Machine-learning estimates, not calculations

Q: What does ML-predicted r2SCAN+rVV10 give for orthorhombic AuSn4(010) grown on orthorhombic YGe(010)?
A: The interface separation energy is 1.67 J/m².

Task: estimate the ML-predicted r2SCAN+rVV10 result for P6/mmm YGa2(11-20) on P-3m1 Pr2O2Se(0001) (remark: this method failed a lab check: work of separation).
Answer: interface separation energy 1.55 J/m²

Task: estimate the ML-predicted r2SCAN+rVV10 result for hexagonal FeSn(10-10) grown on monoclinic Ta2Te3(20-1).
Answer: interface separation energy 0.65 J/m²

Task: estimate the ML-predicted r2SCAN+rVV10 result for bcc V(110) grown on rhombohedral RbSmS2(10-14) (remark: this method failed a lab check: work of separation).
Answer: interface separation energy 1.96 J/m²

Q: What does ML-predicted r2SCAN+rVV10 give for SiC(110) (F-43m) grown on cubic Cs2TeCl6(110)?
A: The interface separation energy is 0.66 J/m².

Q: What does ML-predicted r2SCAN+rVV10 give for cubic MgPd(100) grown on tetragonal Y2BiO2(001)?
A: The interface separation energy is 2.86 J/m².

Q: What does ML-predicted r2SCAN+rVV10 give for α-BaCu2S2(001) grown on trigonal SrMg2Bi2(0001)?
A: The interface separation energy is 1.18 J/m².

Task: estimate the ML-predicted r2SCAN+rVV10 result for rhombohedral Ti2O3(11-20) grown on tetragonal GeO2(100) (remark: this method failed a lab check: work of separation).
Answer: interface separation energy 2.99 J/m²

Task: estimate the ML-predicted r2SCAN+rVV10 result for tetragonal YPO4(100) grown on tetragonal LuVO4(100).
Answer: interface separation energy 1.88 J/m²

Task: estimate the ML-predicted r2SCAN+rVV10 result for L12 HfIr3(111) grown on trigonal MgO2H2(0001) (remark: this method failed a lab check: work of separation).
Answer: interface separation energy 0.86 J/m²

Q: What does ML-predicted r2SCAN+rVV10 give for Nb(110) on B-ended W2B(001) (CuAl2 structure) (remark: this method has passed no lab check, and failed one on pairs that react)?
A: The work of interfacial separation per unit area is 5.16 J/m².

Q: What does ML-predicted r2SCAN+rVV10 give for β-Mo2N(001) grown on cubic SrO(100) (remark: this method failed a lab check: work of separation)?
A: The interface separation energy is 0.79 J/m².

Q: What does ML-predicted r2SCAN+rVV10 give for tetragonal MoO2(001) grown on monoclinic Nb2Se(001)?
A: The interface separation energy is 1.56 J/m².

Q: What does ML-predicted r2SCAN+rVV10 give for orthorhombic MoP2(111) grown on cubic SrTl(110)?
A: The interface separation energy is 1.78 J/m².

Q: What does ML-predicted r2SCAN+rVV10 give for ε-GaSe(0001) grown on rhombohedral KLaO2(0001)?
A: The interface separation energy is 0.2 J/m².

Task: estimate the ML-predicted r2SCAN+rVV10 result for Pm-3m TiRu(110) on Fd-3m Si(110) (remark: this method failed a lab check: work of separation).
Answer: interface separation energy 4.07 J/m²

Q: What does ML-predicted r2SCAN+rVV10 give for cubic LaB6(111) grown on MAX-phase Ti2GaN(0001)?
A: The interface separation energy is 3.93 J/m².

Q: What does ML-predicted r2SCAN+rVV10 give for fcc Pt(111) grown on orthorhombic YSi(010)?
A: The interface separation energy is 3.95 J/m².

Task: estimate the ML-predicted r2SCAN+rVV10 result for orthorhombic Pd3S(110) grown on tetragonal AgGaSe2(101) (remark: this method failed a lab check: work of separation).
Answer: interface separation energy 1.53 J/m²

Q: What does ML-predicted r2SCAN+rVV10 give for hexagonal Pt2B(10-10) grown on α-Al(110)?
A: The interface separation energy is 3.36 J/m².

Task: estimate the ML-predicted r2SCAN+rVV10 result for orthorhombic Nb2C(201) grown on antiperovskite Ti3InN(100).
Answer: interface separation energy 4.61 J/m²

Task: estimate the ML-predicted r2SCAN+rVV10 result for fcc Cu(100) grown on hexagonal BaAgP(10-10) (remark: this method failed a lab check: work of separation).
Answer: interface separation energy 1.26 J/m²

Task: estimate the ML-predicted r2SCAN+rVV10 result for tetragonal NbP(103) grown on hexagonal Co(0001).
Answer: interface separation energy 3.66 J/m²

Task: estimate the ML-predicted r2SCAN+rVV10 result for Fd-3m SrPd2(100) on C2/m Al2O3(100) (remark: this method failed a lab check: work of separation).
Answer: interface separation energy 0.83 J/m²

Task: estimate the ML-predicted r2SCAN+rVV10 result for bcc Na(110) grown on cubic V3Sb(111).
Answer: interface separation energy 1.16 J/m²

Task: estimate the ML-predicted r2SCAN+rVV10 result for La(111) on a Ta2C(01−11) substrate (remark: this method has passed no lab check, and failed one on pairs that react).
Answer: work of interfacial separation per unit area 2.64 J/m²

Q: What does ML-predicted r2SCAN+rVV10 give for I4/mcm TiSb2(110) on Pnna SnWO4(010) (remark: this method failed a lab check: work of separation)?
A: The interface separation energy is 0.65 J/m².

Task: estimate the ML-predicted r2SCAN+rVV10 result for hexagonal Hf(0001) grown on rhombohedral KNdS2(10-14) (remark: this method failed a lab check: work of separation).
Answer: interface separation energy 1.4 J/m²

Q: What does ML-predicted r2SCAN+rVV10 give for MAX-phase Ti2AlN(0001) grown on cubic LiBr(100) (remark: this method failed a lab check: work of separation)?
A: The interface separation energy is 0.74 J/m².

Q: What does ML-predicted r2SCAN+rVV10 give for hexagonal NbSe2(0001) grown on B2 TiTc(111)?
A: The interface separation energy is 2.45 J/m².

Task: estimate the ML-predicted r2SCAN+rVV10 result for hexagonal ScB2(11-20) grown on tetragonal Hf2Si(101).
Answer: interface separation energy 3.36 J/m²

Task: estimate the ML-predicted r2SCAN+rVV10 result for P63/mmc Cd(0001) on P63/mmc Ti3Al(20-21).
Answer: interface separation energy 2.4 J/m²